ML estimates for known or invented materials (not calculations)

La$_2$IrGa$_3$ in #8 was studied in ML-DFT-r2SCAN, where its bulk modulus B equals 77 GPa. Within ML-r²SCAN+rVV10, Sr$_6$P$_5$ in #12 is found to have a bulk modulus B of 43.0 GPa.